A fitted model's guesses for known or invented materials.

With ML-r²SCAN+rVV10, we obtain for ZrV2FePdO2F16 [P-1] a compression modulus of 26.0 GPa.
With ML-DFT (r2SCAN), we obtain for YHf2Sc2TiNi18 [P3m1, #156] an estimated electronic band gap of 0.00 eV.